As a reference point, SrMn₃F₈ has an ML-estimated formation enthalpy of -3.24 eV atom⁻¹.
The ML-estimated a-axis lattice constant of KSrSeF [P4/nmm] is usually quoted as 4.517 ångströms.
Under ambient conditions, Ga₂Cu₂H₄O₇ has an ML-estimated highest phonon frequency of 2400 cm⁻¹.
The ML-estimated highest phonon frequency of RbAgSbF₇ (room temperature) is 640 cm⁻¹.
Per our discussion, BeSnN₂ has an ML-estimated melting point of 1787 kelvin.
Figure 3. Structure of Ni3Ag2W5O19, whose ML-estimated bulk modulus is 113 GPa.
Ca3Zr2SiRh9 (RT): ML-estimated Debye characteristic temperature = 334 K
The room-temperature ML-estimated bulk modulus in Tl₀.₆₅Cd₁.₃₅Mn₂O₇ is 180 GPa.